Machine-learning estimates, not calculations

Formula  Symmetry  System  Method  Result
zinc-blende BAs  -  complex of Be at a site normally held by B and interstitial N at nearest-neighbour separation  ML-estimated HSE06  charge-conserving binding energy for Be_B(-1) + N_i(0) → Be_B–N_i(-1) 0.4 eV
CuAu-I ordered InGaAs2  P-4m2  Re on In's site next to interstitial H, an ordered alloy  estimated HSE06  binding energy (attraction positive) for Re_In(0) + H_i(+1) → Re_In–H_i(+1) 0.39 eV
diamond-cubic Ge  -  complex of C in place of one Ge atom and substitutional Mo on the Ge sublattice  estimated HSE06  fixed-charge binding energy (q = +1) 0.26 eV
corundum (Al2O3)  -  Sc on Al's site next to interstitial F  estimated HSE06  binding energy (Fermi level at mid-gap) 0.67 eV
beta-Si3N4  -  Re_Si-O_i complex  ML-estimated HSE06  reaction energy gain for Re_Si(+1) + O_i(0) → Re_Si–O_i(+1) 0.78 eV
bulk 2H-MoS2  -  Ga_Mo-Li_i pair  surrogate HSE06  fixed-charge binding energy (q = 0) 0.6 eV
monoclinic HfO2  P21/c  Lu on the Hf site paired with a N atom occupying an O site  ML-HSE06  binding energy for Lu_Hf(-1) + N_O(+4) → Lu_Hf–N_O(+3) 1.2 eV
rock-salt MgO  -  Mn on Mg's site next to interstitial N  ML-HSE06  binding energy (attraction positive) for Mn_Mg(0) + N_i(-1) → Mn_Mg–N_i(-1) 0.58 eV
hafnon (HfSiO4)  -  nearest-neighbour configuration of substitutional Al on the Si site and a single Cu atom replacing Si  surrogate HSE06  energy lowering upon pairing, Al_Si(-1) + Cu_Si(-1) → Al_Si–Cu_Si(-2) 0 eV
fluorite CeO2  -  Sc in place of one Ce atom paired with Si substituting for O  ML-estimated HSE06  stabilization energy of the pair in Sc_Ce(-1) + Si_O(+2) → Sc_Ce–Si_O(+1) 1.73 eV
rutile SnO2  -  fluorine in place of one oxygen atom next to a cobalt atom at an interstitial site  ML-estimated HSE06  binding energy (positive if they attract) (F_O(+1) + Co_i(+3) → F_O–Co_i(+4)) -1.09 eV
diamond cubic Si  -  substitutional palladium impurity adjacent to a vanadium interstitial  surrogate HSE06  pair binding energy (Pd_{Si}′ + vanadium_{i}^{•} ⇌ (Pd_{Si}–vanadium_{i})^{×}, positive means attraction) 1.47 eV
rutile TiO2  -  N occupying one O site next to P substituting for Ti  surrogate HSE06  binding energy in the neutral charge state 2.21 eV
cubic In2O3  -  S_O-Si_In pair  ML-HSE06  binding energy for E_F pinned at the conduction band's bottom 0.58 eV
wurtzite AlN  -  Ga in place of one N atom beside an As atom occupying an Al site  estimated HSE06  binding energy (positive if they attract) (As_Al(+2) + Ga_N(+2) → As_Al–Ga_N(+4)) -0.61 eV
wurtzite GaN  P63mc  yttrium atom occupying a gallium site beside a tin atom occupying a gallium site  ML-estimated HSE06  binding energy (positive if they attract) (Sn_Ga(+1) + Y_Ga(0) → Sn_Ga–Y_Ga(+1)) -0.03 eV